Properties predicted by machine learning (not simulated directly):

* Sr2LaTeO6 in Fm-3m: ML-r2SCAN enthalpy of formation -2.52 eV/atom
* Mg2SnGeP4 in I-4, Al_Sn center: an ML model of the study of a defect (r2SCAN, against HSE06's band edges) (remark: further charges may be stable) defect formation energy E_f (EF at midgap, most favorable chemical potentials) 0.41 eV
* Na2Mn2Te2Se in Immm, (110) slab: ML-r2SCAN ionization energy 4.68 eV
* P63/mmc MoS2(0001) on Cmc21 Ca3Ti2O7(110): ML-r2SCAN+rVV10 with HSE06 band edges valence band discontinuity ΔEv (positive if higher in the film) 1.30 eV
* Cs3Sn2GeSb3 in P1: ML-r2SCAN enthalpy of formation -0.39 eV/atom
* trigonal SrMg2N2(0001)/rhombohedral ZnGeO3(0001) stack: ML-r2SCAN+rVV10 (remark: this method failed a lab check) work of separation per unit area 1.66 J/m^2
* a-Si0.94Zr0.06O1.13N0.58: ML-r2SCAN+rVV10 (remark: a learned potential made the glass) E_form -2.25 eV/atom
* Fm-3m Au(111) on Fm-3m K2PdCl6(111): ML-r2SCAN+rVV10 (remark: this method failed a lab check) work of separation per unit area 0.60 J/m^2